Within ML-r2SCAN+rVV10, C₄H₇O₂V [#4] is found to have an effective mass of electrons of 13.2 mₑ. Ba3Ge4Te [P1] was studied in ML-HSE06, where its clamped-ion dielectric permittivity ε(∞) equals 9.0. MgZn₁₁Ti₂₄Se₆₀ [#44] was studied in ML-r2SCAN, where its estimated electronic band gap equals 0.28 eV. Within ML-r2SCAN, Mo₉S₂₆ [#8] is found to have a high-frequency dielectric constant ε∞ (r2SCAN) of 7.76. Within ML-DD-RSH-CAM, F on S's site in VS3 [P21/m] (remark: further charges may be stable) is found to have a transition level ε(+1/0) measured from the VBM of 0.23 eV. amorphous Ta–Ge–Si–P (18 at.% Ta, 59 at.% Ge, 18 at.% Si and 5 at.% P) was studied in ML-r2SCAN (remark: a learned potential made the glass; the modulus is about 15% above a fully relaxed glass's), where its modulus of elasticity in tension equals 100 GPa. Within ML-r2SCAN, the neutral point defect V_Pd in Co₂Pd₁₃ [#2] (Pd-rich) is found to have a formation energy E_f of 1.10 eV. Within ML-r2SCAN+rVV10, amorphous Al₀.₅₃Zr₀.₂₃Hf₀.₁₈Si₀.₀₆Ox (remark: a learned potential made the glass) is found to have a ρ of 5.08 g/cm³. Within ML-r2SCAN+rVV10, Sr₅PbS₆(101) [#12] is found to have a surface energy σ of 0.57 J/m2. Within ML-HSE06, CuPdAl₂GeSi₂CN₈ [#7] is found to have an estimated electronic band gap of 1.24 eV. La₂Ni₉Ge(150) [#65] was studied in ML-r2SCAN, where its r²SCAN ΔE_ads(N) equals -1.18 eV. amorphous Co–B–N (52 at.% Co, 24 at.% B and 24 at.% N) was studied in ML-r2SCAN (remark: a learned potential made the glass; the modulus is about 15% above a fully relaxed glass's), where its modulus of elasticity in tension equals 179 GPa. Within ML-r2SCAN, MgGa(041) [#63] is found to have a vacuum work function of 3.83 eV. FeTiAsSe₂ [#194] was studied in ML-r2SCAN+rVV10, where its rigidity modulus equals 27.5 GPa. Within ML-r2SCAN+rVV10, amorphous Sn51As16Te33 (remark: a learned potential made the glass) is found to have a modulus of elasticity in tension of 31.1 GPa. Ga₂FeNi₃Ir₂ [#156] was studied in ML-r2SCAN, where its bulk modulus B0 equals 215 GPa.